Estimated by a model fitted to DFT

compound  theory  remark  W_sep [J m-2]
bcc Na(110)/orthorhombic Sr₃As₄(010)  ML-r²SCAN+rVV10  this method failed a lab check: work of separation  0.55
orthorhombic perovskite SrRuO₃(010)/tetragonal HfO₂(001)  ML-r²SCAN+rVV10  this method failed a lab check: work of separation  1.26
Pm-3n Mo3Si(100) on I4/m Ti4O5(001)  ML-r²SCAN+rVV10  -  3.08
P6/mmm YB2(10-11) on R-3m SrCN2(01-12)  ML-r²SCAN+rVV10  this method failed a lab check: work of separation  1.09
Pa-3 MgTe2(100) on Cmmm CdUO4(010)  ML-r²SCAN+rVV10  -  0.52
trigonal TiSe₂(0001)/bcc Na(100)  ML-r²SCAN+rVV10  -  1.16
fcc Pd(110)/trigonal AgScSe₂(0001)  ML-r²SCAN+rVV10  this method failed a lab check: work of separation  1.96
cubic FeNi₃(111)/trigonal SrMg₂As₂(0001)  ML-r²SCAN+rVV10  this method failed a lab check: work of separation  1.63
cubic LaZn(110)/cubic Rb₃AuO(110)  ML-r²SCAN+rVV10  this method failed a lab check: work of separation  1.68
hexagonal LiPd(10-11)/fcc Rh(100)  ML-r²SCAN+rVV10  -  3.57
TiSi₂(010) [Fddd]/cubic TiRu(100)  ML-r²SCAN+rVV10  -  4.52
rhombohedral Bi₂Te₃(0001)/rhombohedral MgTiO₃(0001)  ML-r²SCAN+rVV10  -  0.35
Tl(0001)/ZrSi(111) interface  ML-r²SCAN+rVV10  this method has passed no lab check, and failed one on pairs that react  1.38
tetragonal Ba₂ZrO₄(001)/rhombohedral KHoS₂(10-14)  ML-r²SCAN+rVV10  -  1.13
Pnma Pd3B(010) on Cmcm Hf3AlN(001)  ML-r²SCAN+rVV10  -  3.93
fcc Co(100)/cubic HfRu(100)  ML-r²SCAN+rVV10  -  4.55
R-3c Al2O3(01-12) on C2/m MgV2O6(001)  ML-r²SCAN+rVV10  -  1.7
I4/mmm In(001) on F-43m CdS(110)  ML-r²SCAN+rVV10  this method failed a lab check: work of separation  0.54
cubic BaMoO₃(111)/SiO₂(101) [I-42d]  ML-r²SCAN+rVV10  this method failed a lab check: work of separation  2.68
P-3m1 TiSe2(0001) on Pnma MoGe2(001)  ML-r²SCAN+rVV10  -  1.44
Al₃Sc(111)/Nb-terminated NbB₂(0001) interface  ML-r²SCAN+rVV10  this method has passed no lab check, and failed one on pairs that react  4.02
P63/mmc Nd(0001) on P63/mmc Na3P(10-10)  ML-r²SCAN+rVV10  this method failed a lab check: work of separation  0.78
hexagonal Zr₃Al₃C₅(0001)/orthorhombic ThSe₂(001)  ML-r²SCAN+rVV10  this method failed a lab check: work of separation  1.5
tetragonal AlInP₂(112) [zincblende (110)]/fluorite-type HgF₂(110)  ML-r²SCAN+rVV10  -  2.7
Fm-3m Co2MnGe(110) on P-62m TaN(10-10)  ML-r²SCAN+rVV10  -  3.79
Pa-3 MgTe2(100) on C2/c BiVO4(010)  ML-r²SCAN+rVV10  -  0.92
hexagonal Dy(10-11)/tetragonal GeO₂(110)  ML-r²SCAN+rVV10  this method failed a lab check: work of separation  3.59
cubic HfC(100)/monoclinic Ni₃Sn₄(20-1)  ML-r²SCAN+rVV10  -  1.67
L10 MnPt(110)/cubic LiI(110)  ML-r²SCAN+rVV10  this method failed a lab check: work of separation  0.8
Pt(001)/Mo₅Si₃(101) interface  ML-r²SCAN+rVV10  this method has passed no lab check, and failed one on pairs that react  4.65
tetragonal ZrS(001)/trigonal SiTe₂(10-10)  ML-r²SCAN+rVV10  -  0.64
hexagonal InGaO₃(11-20)/tetragonal CdSiAs₂(101)  ML-r²SCAN+rVV10  -  0.78